Surrogate-model predictions

According to surrogate DFT-HSE06, the Cu_Hf–S_O complex in monoclinic HfO2 has a binding energy (Cu_Hf′ + S_O•••• -> (Cu_Hf-S_O)•••, energy cost of separating the pair) of 4.6 eV.
At the surrogate DFT-HSE06 level, the Y_C–Cl_i complex in 3C-SiC shows a binding energy (Y_C′ + Cl_i• -> (Y_C-Cl_i)×, energy cost of separating the pair) of 1.46 eV.
According to ML-estimated DFT-HSE06, the Hf_Ga–Cu_i complex in monoclinic Ga2O3 has a binding energy (Hf_Ga• + Cu_i′ -> (Hf_Ga-Cu_i)×, energy cost of separating the pair) of 0.86 eV.
At the ML-predicted DFT-HSE06 level, an indium-on-gallium substitution paired with vanadium at an interstitial site in wurtzite GaN shows a binding energy (In_Ga× + vanadium_i× -> (In_Ga-vanadium_i)×, energy cost of separating the pair) of 0.18 eV.
According to surrogate DFT-HSE06, the Hf_Al–In_Al complex in alpha-Al2O3 (R-3c, No. 167) has a binding energy (Hf_Al′ + In_Al′′ -> (Hf_Al-In_Al)′′′, energy cost of separating the pair) of 1.05 eV.
According to ML-estimated DFT-HSE06, Se on O's site next to Y on In's site in bixbyite In2O3 (Ia-3) has a binding energy (neutral defects, energy cost of separating the pair) of -0.17 eV.
At the ML-DFT-HSE06 level, C on O's site next to Ga on Zr's site in ZrSiO4 (I41/amd) shows a binding energy (C_O•• + Ga_Zr′ -> (C_O-Ga_Zr)•, energy cost of separating the pair) of 2.45 eV.
According to surrogate DFT-HSE06, the Al_Si–Be_Si complex in α-quartz SiO2 has a binding energy (neutral defects, energy cost of separating the pair) of 1.42 eV.
At the ML-estimated DFT-HSE06 level, the Be_Hf–Ge_Hf complex in HfZrO4 (Pc, No. 7) (an ordered alloy) shows a binding energy (neutral defects, energy cost of separating the pair) of 0.85 eV.
At the ML-predicted DFT-HSE06 level, Ag on Si's site next to interstitial O in diamond cubic Si (Fd-3m) shows a binding energy (neutral defects, energy cost of separating the pair) of 0.5 eV.
According to estimated DFT-HSE06, the Li_Ga–V_As complex in CuAu-I ordered InGaAs2 (P-4m2, No. 115) (an ordered alloy) has a binding energy (Fermi level at the conduction band minimum, energy cost of separating the pair) of 1.18 eV.
At the surrogate DFT-HSE06 level, the Se_O–V_Zn complex in wurtzite ZnO (P63mc, No. 186) shows a binding energy (Fermi level at the valence band maximum, energy cost of separating the pair) of 4.16 eV.